Properties predicted by machine learning for possibly hypothetical materials (not simulated directly).

ML-DD-RSH-CAM gives a fluorine self-interstitial (F_i) in caesium tetrafluoroborate [Pnma, orthorhombic] (remark: further charges may be stable) a transition level above valence band (0/-1) of 5.67 eV.
ML-r²SCAN+rVV10 gives cubic MgAg(110)/monoclinic Ca3WO6(001) (remark: this method failed a lab check) a work of separation of 1.24 J/m².
ML-r²SCAN+U and HSE06 gives SrMn2(AsO4)2 [P-1] an electronic permittivity of 3.03.
ML-r²SCAN gives TiP on InAlAs2(110) an interface energy of 1.28 J/m².
ML-HSE predicts that a tellurium self-interstitial (Te_i) in ordered ZnTe0.25S0.75 [R3m, rhombohedral] (remark: further charges may be stable) has a transition level above valence band (+1/0) of 0.03 eV.
ML-HSE gives the (221) surface of Li2KSb [Fm-3m, cubic] (from the bulk band edges) an ionization potential of 3.13 eV.
ML-r²SCAN predicts that Ba2Ni5Fe [Pbam] has an estimated band gap of 0.00 eV.
ML-r²SCAN+rVV10 gives Au5BO4 [C2/m] an estimated band gap of 0.00 eV.